Estimated by a model fitted to DFT

At the ML-HSE06 level, interstitial Cu next to interstitial Li in monoclinic HfO2 (P21/c) (remark: shallow levels aren't counted) shows a charge-state transition level (+4/+3) referenced to the VBM of 0.46 eV.